{"formula": "ThReB4", "sg": "#65", "xc": "ML-r2SCAN", "mean linear CTE at 300 K [ppm/°C]": 5.3}
{"formula": "CaCr2CoO5", "sg": "#14", "xc": "ML-r2SCAN+U", "compression modulus [GPa]": 171}
{"formula": "tricalcium tellurate", "sg": "#206", "xc": "ML-HSE06", "high-frequency relative permittivity": 3.16}
{"formula": "(10-12)-oriented YMg5 surface", "sg": "#189", "xc": "ML-RPBE", "CH3 adsorption energy (RPBE) [eV]": 0.34}